Formula; Space group; System; Method; Remark; Result
non-crystalline Al6As18Te51S25; -; -; ML-r2SCAN+rVV10; a learned potential made the glass; E_form -0.08 eV per atom
amorphous SiO2–HfO2 dielectric stack incorporating a layer of Ti–Te–O with cation fractions of 75% Ti and 25% Te; -; -; ML-r²SCAN; "a learned potential made the glass; this method failed a lab check; the HfO2 is largely crystalline"; Vt shift -0.370 V
tetragonal ScSnO4; I-4m2; -; ML-G0W0 with spin-orbit coupling; -; estimated E_gap 2.87 eV
crystalline Zr3Nb on amorphous HfO2 with 7 O/nm² between them; -; -; ML-r²SCAN; a learned potential made the glass; work per unit area to separate the interface without relaxation 3.00 J/m2
triclinic C14H26MnO20S2; P1; -; ML-r2SCAN+U; -; hole effective mass 15.0 m_e
trigonal aluminum nitride; P3m1; interstitial nitrogen; ML-HSE06; further charges may be stable; trap level Et − Ev (-/0) 2.85 eV
HfN(100)–MoSi2N4 monolayer interface; -; -; ML-r2SCAN+rVV10; -; energy per unit area to separate the interface into unrelaxed slabs 0.83 J/m2
tetragonal Sn2SmO3Cl; P4/nmm; -; ML-r2SCAN+rVV10; 4f levels left out; estimated E_gap 1.29 eV
SiTeSe; C2/m; at 300 K; ML-r2SCAN+rVV10; -; phonon thermal conductivity of the isotopically pure crystal 2.16 W/(m·K)
NaTaO3/SrSnO3 on Ba0.5Pb0.5TiO3(001); -; -; an ML model of a dielectric-dependent hybrid + SOC; this method failed a lab check; conduction-band offset (second layer minus the first layer) -0.14 eV
Pd3S(001) (Cmcm)/Cu2SiS3(010) (Cc) Schottky contact; -; -; ML-r2SCAN+rVV10 with HSE06 band edges; this method failed a lab check; Ec − EF at the interface 1.63 eV
RbMgAsO4·6H2O; F-43m; -; ML-HSE06; -; high-frequency dielectric constant 2.19
non-crystalline Si0.54Al0.43Sr0.03O0.914N0.56; -; -; ML-HSE06; a learned potential made the glass; estimated bandgap energy with band tails included 4.38 eV
non-crystalline 47.6HfO2·44.3TeO2·8.1Al2O3; -; -; ML-r2SCAN+rVV10; a learned potential made the glass; volumetric mass density 6.69 g/cm^3
HgZnS2; P-4m2; La on Hg's site, in the growth that favours it most; ML-r2SCAN with HSE06 band edges; further charges may be stable; ΔHf (EF = E_VBM + Eg/2) 1.15 eV
CaF2(111) (Fm-3m)/NdSb(100) (Fm-3m) interface; -; -; ML-r2SCAN+rVV10; this method failed a lab check; work of separation W_sep 0.52 J/m2
orthorhombic ordered Cu2Te2.5Se0.5; Pmmn; (100) facet; ML-r2SCAN+rVV10; -; surface formation energy 0.36 J/m2
CaLa2HfGeTe7; Pnma; -; ML-r2SCAN+D4; -; estimated E_gap 0.72 eV
PbLa/a-HfO2; -; -; ML-r²SCAN; a learned potential made the glass; work per unit area to separate the interface without relaxation 2.45 J/m2
monoclinic ordered Sc0.125Al0.875N; Cm; carbon on the nitrogen site; ML-HSE06; further charges may be stable; trap level Et − Ev (-/0) 1.87 eV
monoclinic KCd3Cl7·4H2O; P21/m; (110) facet, from the bulk band edges; ML-r²SCAN; -; valence band maximum below the vacuum level 7.53 eV
orthorhombic TiPb2F8; Immm; -; ML-r²SCAN; -; hole effective mass 1.77 m_e
monoclinic ordered RbLiPS3; C2/m; barium on the rubidium site, at the chemical potential limit most favorable to the defect; ML-r2SCAN+rVV10 with HSE06 band edges; further charges may be stable; ΔHf (EF = E_VBM + Eg/2) 0.58 eV
Ag(100) (Fm-3m)/MoSe2(0001) (P63/mmc) Schottky contact; -; -; ML-r2SCAN+rVV10 with HSE06 band edges; this method failed a lab check; Ec − EF at the interface 0.41 eV